Estimates, from a fitted model

For each compound: ML-estimated static relative permittivity; ML-estimated thermal conductivity κ [W/(m K)]; ML-estimated hardness [GPa]
Be<sub>2</sub>Ho<sub>2</sub>SeO<sub>7</sub> | 10, 2.58, 7.8
monoclinic Ti<sub>2</sub>PdSr<sub>2</sub>O<sub>8</sub> (No. 12) | 22, 2.15, 7.5
SrClI | 9, 0.84, 0.58
Ca5Nb2Ta2O15 | 34, 1.45, 7.4
Ba2Mg0.98Zn0.02WO6 (Fm-3m) | 18, 3.99, 11.4
H<sub>4</sub>WSeO<sub>4</sub> | 7.2, 1.47, 1.46
Ba<sub>1.95</sub>Sr<sub>0.05</sub>YbNbCe<sub>0.018</sub>O<sub>6.036</sub> | 35, 2.89, 8.3
BaSr<sub>2</sub>Si<sub>2</sub>O<sub>7</sub> | 11, 1.66, 5.4
KTa<sub>0.54</sub>Nb<sub>0.001</sub>O<sub>3.459</sub> | 9, 1.49, 2.18
TaSrO<sub>2</sub>Sb | 39, 2.11, 6.2
SnTi<sub>2</sub>SrO<sub>6</sub> | 290, 2.28, 5.8
ZnNbNaSiO<sub>6</sub> | 16, 1.85, 7.9
Ge0.25Zr0.235C0.015Hf0.25Sn0.25O2 | 17, 4.43, 10.3
Fe<sub>2</sub>La<sub>2</sub>Se<sub>5</sub> | 25, 1.12, 2.29
monoclinic CaH<sub>2</sub>Br<sub>2</sub>O<sub>7</sub> (No. 14) | 6.9, 1.20, 2.12
cubic Na<sub>1.5</sub>Ag<sub>0.5</sub>MoO<sub>4</sub> (No. 227) | 7.7, 1.48, 2.70